Surrogate-model predictions for possibly hypothetical materials (not first-principles results)

- Pm-3m MgPd(110) on Cmcm NiB(111): ML-r2SCAN+rVV10 shortest distance across 2.16 Å
- Sn5Co12Fe8Zn15Ba10 (space group P212121): ML-DFT-r2SCAN width of hyperbolic range 0.000 eV
- Co4Ca3Si2 (space group C2/m): ML-DFT-r2SCAN unscreened plasma energy of free electrons 3.03 eV
- IrCu2In26Li12 (space group Fddd): ML-r2SCAN+rVV10 magnetic moment 0.000 μB per atom
- NaSb4F13 (space group I-4): ML-DFT-r2SCAN electron mass (along c) 2.49 m_e
- ZnCd2Se3 (space group Cc), F substitutional on Se (F(Se)), in the growth regime where the defect forms most readily: ML-r2SCAN+rVV10 with HSE06 band edges (remark: further charges may be stable) formation energy with Fermi level at valence band top (charge +1) -0.06 eV
- ReAl12Li6Te22Se (space group P21/c), evaluated at temperature T = 300 K: ML-DFT-r2SCAN lattice thermal diffusivity 1.29 mm²/s
- trigonal SiTe2(01-11)/hexagonal Hf(10-10) stack: ML-r2SCAN+rVV10 contact potential 0.73 eV